Approximate values from a learned model for real and hypothetical materials (not first-principles results)

[ML-HSE06 + SOC] junction between Al0.0625Ga0.9375As0.5625Sb0.4375 and ZnMgSe (Zn fraction 0.0625) (substrate: InP(110)): estimated band gap of Al0.0625Ga0.9375As0.5625Sb0.4375 = 0.72 eV
[ML-HSE06 + SOC] junction between AlPSb (Sb fraction 0.6875) and In0.875Al0.125As0.8125P0.1875 (substrate: InP(001)): estimated band gap of AlP0.3125Sb0.6875 = 1.31 eV
[ML-HSE06 + SOC] junction between In0.375Ga0.625As0.3125P0.6875 and In0.0625Al0.1875Ga0.75As0.875Sb0.125 (substrate: GaP(001)): estimated band gap of In0.375Ga0.625As0.3125P0.6875 = 1.62 eV
[ML-HSE06 + SOC] junction between GaAs and Si0.65625Ge0.21875Sn0.125 (substrate: Si0.9375Sn0.0625(001)): estimated band gap of GaAs = 1.20 eV
[ML-HSE06 + SOC] junction between In0.0625Ga0.9375As0.8125Sb0.1875 and InGaAs (In fraction 0.625) (substrate: InP(110)): estimated band gap of In0.0625Ga0.9375As0.8125Sb0.1875 = 0.502 eV
[ML-HSE06 + SOC] junction between InAlN (In fraction 0.0625) and In0.0625Al0.75Ga0.1875N (substrate: GaN(0001)): estimated band gap of In0.0625Al0.9375N = 4.80 eV
[ML-HSE06 + SOC] junction between InGaAs (In fraction 0.0625) and MgSTe (Te fraction 0.25) (substrate: InP0.9375Sb0.0625(110)): estimated band gap of In0.0625Ga0.9375As = 0.447 eV
[ML-HSE06 + SOC] Ge/Si0.15625Ge0.84375 on Ge(110): estimated band gap of Ge = 0.71 eV
[ML-HSE06 + SOC] In0.4375Ga0.5625As/In0.4375Al0.4375Ga0.125As on InP(001): estimated band gap of In0.4375Ga0.5625As = 0.63 eV
[ML-HSE06 + SOC] junction between AlGaP (Al fraction 0.0625) and AlGaP (Al fraction 0.3125) (substrate: AlAs0.625P0.375(001)): estimated band gap of Al0.0625Ga0.9375P = 1.76 eV
[ML-HSE06 + SOC] junction between InP and AlAsSb (Sb fraction 0.625) (substrate: AlSb(110)): estimated band gap of InP = 0.57 eV
[ML-HSE06 + SOC] InAs0.1875P0.8125/In0.125Al0.4375Ga0.4375Sb on InAs(001): estimated band gap of InAs0.1875P0.8125 = 0.86 eV